compound; space group; system; functional; result
Ba7Bi3CsSe3; R3; for T = 300 K; ML-r2SCAN+rVV10; phonon thermal conductivity of the isotopically pure crystal 0.73 W/(m K)
Ga3Na8P6Rb; Pnma; for T = 300 K; ML-r²SCAN; phonon thermal conductivity of the isotopically pure crystal 0.89 W/(m K)
CaHfNi2Sb2; I-42d; temperature: 300; ML-r²SCAN; average LTC at 300 K excluding isotope scattering, from r2SCAN Boltzmann transport calculations 5.3 W/(m K)
Ba4Mn2O25Sb7; P21/c; for T = 300 K; ML-r²SCAN; phonon thermal conductivity of the isotopically pure crystal 3.17 W/(m K)
AgSe2Y; P212121; for T = 300 K; ML-r²SCAN; phonon thermal conductivity of the isotopically pure crystal 0.83 W/(m K)
Na8SnSb4; Fd-3m; at 300 K; ML-r2SCAN+rVV10; phonon thermal conductivity of the isotopically pure crystal 0.93 W/(m K)
S4SrZn3; R3m; -; ML-r²SCAN; average LTC at 300 K excluding isotope scattering, from r2SCAN Boltzmann transport calculations 3.9 W/(m K)
BaRhSbSr; F-43m; temperature: 300; ML-r2SCAN+rVV10; average LTC at 300 K excluding isotope scattering, from r2SCAN Boltzmann transport calculations 0.91 W/(m K)
MgO6RuTa; P42nm; -; ML-r²SCAN; average LTC at 300 K excluding isotope scattering, from r2SCAN Boltzmann transport calculations 9.5 W/(m K)
Ag2Be9S10; P-4m2; temperature: 300; ML-r²SCAN; average LTC at 300 K excluding isotope scattering, from r2SCAN Boltzmann transport calculations 8.3 W/(m K)
CaLiSb; Pnma; for T = 300 K; ML-r2SCAN+rVV10; phonon thermal conductivity of the isotopically pure crystal 4.5 W/(m K)
AlNaTe2; I-42d; for T = 300 K; ML-r2SCAN+rVV10; phonon thermal conductivity of the isotopically pure crystal 0.89 W/(m K)
BS3Sc; Pna21; for T = 300 K; ML-r²SCAN; phonon thermal conductivity of the isotopically pure crystal 3.6 W/(m K)
In4Li6O10Zn; I4; for T = 300 K; ML-r²SCAN; phonon thermal conductivity of the isotopically pure crystal 2.96 W/(m K)
Al2BeGaGeN5; C2221; for T = 300 K; ML-r²SCAN; phonon thermal conductivity of the isotopically pure crystal 80 W/(m K)
CuSbS; P21/c; at 300 K; ML-r²SCAN; phonon thermal conductivity of the isotopically pure crystal 3.8 W/(m K)
BeGeLi2; F-43m; temperature: 300; ML-r2SCAN+rVV10; average LTC at 300 K excluding isotope scattering, from r2SCAN Boltzmann transport calculations 9.8 W/(m K)
Ag2CdGeTe2S2; C2; -; ML-r2SCAN+rVV10; average LTC at 300 K excluding isotope scattering, from r2SCAN Boltzmann transport calculations 0.52 W/(m K)
CaO6PbTi2; Amm2; -; ML-r²SCAN; average LTC at 300 K excluding isotope scattering, from r2SCAN Boltzmann transport calculations 4.3 W/(m K)
Cs2GeSrTe4; Fddd; -; ML-r2SCAN+rVV10; average LTC at 300 K excluding isotope scattering, from r2SCAN Boltzmann transport calculations 0.310 W/(m K)
Ba4P4Si; P-43n; for T = 300 K; ML-r2SCAN+rVV10; phonon thermal conductivity of the isotopically pure crystal 2.22 W/(m K)
S2ScTl; P63/mmc; -; ML-r2SCAN+rVV10; average LTC at 300 K excluding isotope scattering, from r2SCAN Boltzmann transport calculations 2.35 W/(m K)
CuO4Rb2V; C2/m; -; ML-r²SCAN; average LTC at 300 K excluding isotope scattering, from r2SCAN Boltzmann transport calculations 1.06 W/(m K)
GeS2; Fmm2; for T = 300 K; ML-r²SCAN; phonon thermal conductivity of the isotopically pure crystal 1.14 W/(m K)